According to ML-r2SCAN+D3, Ge0.4Te0.34Si0.2S0.06 glass (remark: a learned potential made the glass) has an estimated band gap (tail states excluded) of 1.1 eV.

At the ML-r²SCAN level, Mn5RhAs3 [Amm2] shows an estimated energy gap of 0.0 eV.

According to ML-r²SCAN, KSrSc8Tl6AgSe17 [R-3] (temperature: 300) has a κ_L (avg., isotopically pure, 300 K, r2SCAN-BTE) of 0.6 W m-1 K-1.

According to ML-r2SCAN+rVV10, from the Fermi surface, BaVSe3 [Cmc21] has an average unscreened plasma frequency of 0.9 eV.